Surrogate-model predictions

## α-quartz SiO2 (P3221), Sn on Si's site next to interstitial C
estimated HSE06 results
remark: shallow levels aren't counted
transition level ε(+/0) measured from the VBM: 3.11 eV

## cubic Y2O3, molybdenum on the yttrium site next to titanium on the yttrium site
ML-predicted HSE06 results
remark: shallow levels aren't counted
transition level ε(3+/2+) measured from the VBM: 2.35 eV

## HfSiO4 (I41/amd), Al on Hf's site next to Si on Hf's site
ML-estimated HSE06 results
remark: shallow levels aren't counted
transition level ε(+/0) measured from the VBM: 0.73 eV

## zinc-blende InP (F-43m), As on In's site next to interstitial Fe
surrogate HSE06 results
remark: shallow levels aren't counted
transition level ε(2+/+) measured from the VBM: 0.55 eV

## monoclinic HfO2, arsenic on the oxygen site next to a hafnium monovacancy
ML-predicted HSE06 results
remark: shallow levels aren't counted
transition level ε(2-/3-) measured from the VBM: 3.33 eV

## alpha-Al2O3 (No. 167), phosphorus on the oxygen site next to zinc on the aluminum site
surrogate HSE06 results
remark: shallow levels aren't counted
transition level ε(2+/0) measured from the VBM: 2.57 eV

## hexagonal La2O3 (P-3m1), C on La's site next to Sc on La's site
ML-estimated HSE06 results
remark: shallow levels aren't counted
transition level ε(2+/+) measured from the VBM: 0.71 eV

## β-Ga2O3 (C2/m), Mo on Ga's site next to Zn on Ga's site
surrogate HSE06 results
remark: shallow levels aren't counted
transition level ε(2+/+) measured from the VBM: 1.75 eV

## 2H-AlN, lanthanum on the aluminum site next to zirconium on the aluminum site
estimated HSE06 results
remark: shallow levels aren't counted
transition level ε(2+/+) measured from the VBM: 0.15 eV

## rhombohedral LaAlO3, fluorine on the oxygen site next to tantalum on the lanthanum site
ML-estimated HSE06 results
remark: shallow levels aren't counted
transition level ε(0/-) measured from the VBM: 5.05 eV

## CaF2 (Fm-3m), N on F's site next to N on F's site
ML-predicted HSE06 results
remark: shallow levels aren't counted
transition level ε(2-/4-) measured from the VBM: 6.43 eV

## ordered Hf0.5Zr0.5O2 (No. 7), gallium on the hafnium site next to copper in an interstitial position, ordered alloy structure
ML-HSE06 results
remark: shallow levels aren't counted
transition level ε(0/2-) measured from the VBM: 4.88 eV